- amorphous Be0.6Ga0.4S1.2 on 3C-SiC: ML-r²SCAN with hybrid band edges (remark: a learned potential made the glass; this method failed a lab check) electron barrier 2.1 eV
- Sr₈Mn₇O₂₂ (space group Cmce, No. 64): ML-r²SCAN+U mean linear thermal expansion at 300 K 11 ppm/K
- a-Al₂O₃ covered by Ti₃Nb: ML-r²SCAN (remark: a learned potential made the glass; this method failed a lab check) effective work function 3.8 eV
- B₆As(01-12) with a hexagonal BN(0001) overlayer: ML-r²SCAN+rVV10 (remark: this method failed a lab check) work of separation 0.3 J/m²
- non-crystalline As₁₁Ge₂₂Se₃₆Te₃₁: ML-r²SCAN with HSE06's shift (remark: a learned potential made the glass; this method failed a lab check) estimated Tauc gap 1.0 eV
- (10-10)-oriented Hf₃ZrMn₈C₈ surface (space group P3, No. 143): ML-GGA-PBEsol work function 3.9 eV
- non-crystalline Sn₀.₄₂In₀.₃₃Al₀.₂₅O₁.₇₁: ML-r²SCAN (remark: a learned potential made the glass) static dielectric constant 14
- ZnSe (space group P63mc), N on Se's site, in the growth that favours it most: ML-r²SCAN with HSE06 band edges (remark: further charges may be stable) formation energy with Fermi level in mid gap 1.6 eV
- Li2NiAlCrO5 (space group R3m): ML-r²SCAN+U mean electron effective mass 4 m_e
- (0 0 1)-oriented CrPo₃Ge₃BiO₁₆ surface (space group P-1, No. 2): an ML model of the study of adsorption in HSE06 (starting from r²SCAN's structures) adsorption energy of H by HSE06 -1.5 eV
- AlAsP (P fraction 0.0625)/Al₀.₁₈₇₅Ga₀.₈₁₂₅As₀.₇₅P₀.₂₅ heterostructure, (110) orientation, at the in-plane lattice constant of GaAs: ML-HSE06 + spin-orbit coupling (remark: this method failed a lab check) electron barrier from the first layer into the second 0.1 eV
- (1 1 4)-oriented Y₂Si₃ surface (space group I-4m2, No. 119): ML-r²SCAN+rVV10 work function 3.9 eV